Estimates, from a fitted model

For each compound: ML-estimated static relative permittivity; ML-estimated melting point [kelvin]; ML-estimated volume per atom V₀ [Å³]
tetragonal Sr$_{2}$NiCl$_{6}$ (I4/mmm) = 7.8, 1036, 24.2
MgHfNb2O8 = 21.9, 1933, 11.42
AlN$_{2}$ = 10.9, 1718, 7.98
BiSi$_{2}$O$_{4}$(OH) = 8.9, 1011, 13.00
Te$_{0.15}$S$_{0.85}$ = 8.9, 461, 26.1
LuNi$_{2}$O$_{4}$ = 13.1, 1847, 10.60
Ba2EuTaO6 = 36.1, 2526, 15.36
YbHfTaO$_{6}$ = 21.6, 2415, 12.13